Wherever a method is named below, the value is a machine-learned estimate of what it would give, not a calculation or measurement. Some random noise has been added.

The ML-estimated DFT-HSE06 value of the binding energy of the complex (neutral pair from neutral constituents, > 0 is attractive) for a defect pair of P replacing O and an O vacancy defect in HZO (#7, ordered alloy phase) is 3.2 eV.
We report the ML-estimated DFT-HSE06 binding energy (positive if they attract) (between neutral defects) for a sodium interstitial neighboring a chromium interstitial in InGaZnO4 (P2/m, alloy in an ordered configuration) as 0.78 eV.
For a platinum interstitial adjacent to yttrium substituting for hafnium (Pt(i)–Y(Hf)) in zircon-type HfSiO4, we find the ML-estimated DFT-HSE06 E_bind (neutral pair from neutral constituents, isolated defects minus complex) to be 5.70 eV.
In this work, the binding energy (positive if they attract) (between neutral defects) for a defect pair of W in an interstitial position and Au in an interstitial position in ceria (ceric oxide) at the ML-estimated DFT-HSE06 level is 2.1 eV.
According to ML-estimated DFT-HSE06, the binding energy (energy released on pairing) for neutral pair from neutral constituents for the Sb_Zr-V_O associate in monoclinic ZrO₂ equals about 1.3 eV.
For a system consisting of Co on Sr's site next to In on Sr's site in tetragonal SrTiO3 (I4/mcm), the ML-estimated DFT-HSE06 binding energy of the complex for neutral defects (positive means attraction) is 0.7 eV.
Within ML-estimated DFT-HSE06, the E_bind (neutral pair from neutral constituents, > 0 is attractive) for an Y monovacancy complexed with a Ta substitutional on Y in cubic yttrium sesquioxide comes to about 6.1 eV.
